These calculated values have been blurred a little, so none is exact

With approximate HSE, we obtain for the carbon–carbon complex (CO–CO) in HfO2 (hafnium oxide) (space group Pca21) (remark: a level of C_O–C_O may be missing) a binding energy for (C_{O}-C_{O}) (q = +2) from C_{O} (q = +1) + C_{O} (q = +1) (positive means attraction) of 5.55 eV.
With approximate HSE, we obtain for C on Si's site next to In on Si's site in diamond cubic Si (space group Fd-3m) a binding energy for (C_{Si}-In_{Si}) (q = -1) from C_{Si} (q = 0) + In_{Si} (q = -1) (positive means attraction) of 0.76 eV.